PdCa4 (P4/mmm)
functional: ML-r²SCAN+rVV10
magnetic moment per atom: 0.007 μB/atom